A fitted model's guesses for real and hypothetical materials.

At the ML-r2SCAN meta-GGA level, Al2SiTe (space group No. 122) shows a static k value of 12.3.